The (010) surface of In4CoAsPt5 in Cmcm was studied in ML-RPBE, where its sulfur adsorption energy calculated with the RPBE functional equals -0.35 eV.